{"compound": "Si(SeO3)2", "space_group": "P2_1/c", "method": "ML-DFT-r2SCAN", "predicted band gap [eV]": 5.1}